Estimates for ideal, clean interfaces

Within ML-estimated r²SCAN+rVV10, Ta$_2$N(0001) [P$\bar{3}$1m] grown on ZrB$_2$(10$\bar{1}$1) [P6/mmm] is found to have an ideal work of separation (W$_{sep}$) of 4.8 J/m2.